ML estimates for known or invented materials (not first-principles results)

Task: estimate the ML-r²SCAN+rVV10 result for amorphous Ge₃₉Zn₃₉Sb₂₂ (remark: a learned potential made the glass).
Answer: ΔE_form 0.16 eV/atom

Task: estimate the ML-DFT (r2SCAN) result for orthorhombic RbCuMoSe₅H in Pnma.
Answer: bulk modulus B0 20.1 GPa

Task: estimate the ML-r²SCAN with HSE06 band edges result for Cl_{S} in trigonal AlLi₃S₂ in P3m1 (Δμ at the growth limit of lowest defect ΔHf) (remark: further charges may be stable).
Answer: formation energy with the Fermi level at midgap 0.93 eV

Task: estimate the ML-r²SCAN+rVV10 result for orthorhombic Sn₅Co₆Dy₃ in Immm.
Answer: bulk modulus B0 102 GPa

Q: What does ML-r²SCAN+U+rVV10 give for orthorhombic NdCO₃(211̄) in Pnma (remark: 4f levels left out)?
A: The ionization potential (IP) is 5.78 eV.

Q: What does ML-r²SCAN+rVV10 give for monoclinic W₂Ac₃O₈F₅ in C2/m?
A: The bulk modulus B0 is 101 GPa.

Q: What does ML-DFT (r2SCAN) give for Co3Ag on amorphous ZrO2 (remark: a learned potential made the glass; this method failed a lab check)?
A: The effective metal work function is 4.12 eV.

Q: What does ML-DFT (r2SCAN) give for orthorhombic CuPd₄La₂Si₃ in Imm2?
A: The shear modulus μ is 35.7 GPa.